Surrogate-model predictions

formula	theory	remark	work of interfacial separation [J/m²]
hexagonal Zr(0001)/orthorhombic Ir2Si(100)	ML-predicted r2SCAN+rVV10	-	5.8
Pm-3n Mo3Si(100) on Pm-3n W(110)	ML-predicted r2SCAN+rVV10	-	5.7
hexagonal Hf(10-11)/cubic MgSe(100)	ML-predicted r2SCAN+rVV10	this method failed a lab check: work of separation	1.6
Fm-3m Rh(100) on I41md NbP(001)	ML-predicted r2SCAN+rVV10	-	5.3
Pm-3m VTc(100) on Pm-3m FeRh(111)	ML-predicted r2SCAN+rVV10	-	5.3
Fm-3m Co2MnAl(100) on Fm-3m ErAs(100)	ML-predicted r2SCAN+rVV10	-	2.9
tetragonal RuO2(100)/orthorhombic YF3(010)	ML-predicted r2SCAN+rVV10	this method failed a lab check: work of separation	1.5
tetragonal Pt3Ge(101)/cubic CaS(100)	ML-predicted r2SCAN+rVV10	this method failed a lab check: work of separation	1.1